Please note that all values here are machine-learned estimates of the indicated method's results, not actual calculations or measurements. Some random noise has been added.

This section concerns matlockite-type LaOBr(001) coated with Cd(0001), with 7.0 atoms/nm² of B at the boundary (remark: this method failed a lab check: a work of adhesion's change between two substrates), whose relaxed interfacial work of separation in ML-estimated r2SCAN+rVV10 is 0.28 J/m².
Question: For one P atom in place of a host S atom next to Re on the Mo sublattice in monolayer MoS2, what is the defect binding energy (pair and separate parts all uncharged, positive means bound) in ML-estimated HSE06? Answer: 0.74 eV.
If ML-estimated HSE06 is used for W at a site normally held by Al with the Cr interstitial as its nearest neighbour in α-Al2O3, the resulting binding energy (separated minus paired, all defects neutral) is 3.4 eV.
Method: ML-estimated r2SCAN+rVV10; property: separation energy per unit area (after relaxation, impurity kept on the side that minimizes the energy); structure: the Sb(0001)/fluorite-type SrF2(111) interface after the addition of 12.4 atoms/nm² of S (remark: this method failed a lab check: a work of adhesion's change between two substrates); value: 0.44 J/m2.
Density functional theory with ML-estimated HSE06 puts the pair binding energy (energy of the isolated neutral defects minus that of the neutral pair) for Zr on the Ge sublattice next to Cd substituting for Si in SiGe (F-43m) at about 0.84 eV.
According to ML-estimated r2SCAN, the energy of segregation (dopant at the optimal interface site minus dopant in the semiconductor) for one Ga atom in place of a host Si atom located at the Si(110)/YGe boundary (remark: an idealized interface) equals about -0.9 eV.
For reference, the ML-estimated HSE06 binding energy (drop in energy from two distant neutral defects to one neutral pair) for B at an interstitial site immediately neighbouring Li on the Ce sublattice in CeO2 (Fm-3m) is about 5.2 eV.
The ML-estimated HSE06 value of the binding energy (separated minus paired, all defects neutral) for P substituting for Si and the O_Ge substitutional defect in adjacent positions in the SiGe, ordered as zinc blende (the real alloy is random) lattice is about 1.5 eV.
The ML-estimated HSE06 value of the defect-defect binding energy for As occupying one Be site in the first coordination shell of the Be monovacancy in wurtzite BeO (remark: all defects neutral) is 8.05 eV.
For a layer of Sr(001) on a substrate of ZrN(110) (rock salt structure) with 8.3e14 atoms/cm² of O sandwiched between them (remark: this method has passed no lab check, and failed one on pairs that react), the work of separation (relaxed, with the impurity staying on whichever surface gives the lower energy) at the ML-estimated r2SCAN+rVV10 level of theory is 2.27 J/m2.
What does ML-estimated r2SCAN give for the interfacial work of separation of polar orthorhombic hafnia-type ZrO2(100) coated with Ag(001), with a sheet density of 8.7e14 C atoms per cm² at the boundary (remark: not checked against measurements)? 0.1 J/m².
For a system consisting of Zn substituting for Y and a single Pd interstitial side by side in Y2O3, the ML-estimated HSE06 neutral binding energy (referenced to the two isolated neutral defects, positive if pairing is favoured) is 5.0 eV.
With the ML-estimated HSE06 functional, the neutral binding energy (referenced to the two isolated neutral defects, positive if pairing is favoured) for the Nb interstitial as a nearest neighbour of substitutional Sn on the Si site in silicon works out to about 0.2 eV.
In this work, the segregation energy (best interface site versus semiconductor bulk, negative values favour pile-up) for substitutional Mg on the Si site at the Si(110) face beneath a layer of CoSi (remark: an idealized interface) at the ML-estimated r2SCAN level is -3.1 eV.
